Machine-learning estimates, not calculations

| crystal | space group | system | theory | result |
|---|---|---|---|---|
| polar orthorhombic hafnium dioxide | Pca2₁, orthorhombic | substitutional phosphorus impurity at the oxygen site complexed with a substitutional carbon impurity at the hafnium site (PO–CHf) | ML-predicted HSE | E_b (positive = bound) for neutral defects 2.65 eV |
| 4H-carborundum | - | substitutional germanium impurity at the silicon site complexed with a substitutional bismuth impurity at the carbon site (GeSi–BiC) | ML-predicted HSE | E_b (positive = bound) for Bi_{C}′ + Ge_{Si}× ⇌ (Bi_{C}-Ge_{Si})′ -0.03 eV |
| alpha-aluminium oxide | - | hydrogen in an interstitial position complexed with a substitutional tin impurity at the aluminum site (Hᵢ–Sn_{Al}) | ML-HSE | E_b (positive = bound) for Sn_{Al}× + Hᵢ′ ⇌ (Sn_{Al}-Hᵢ)′ 1.2 eV |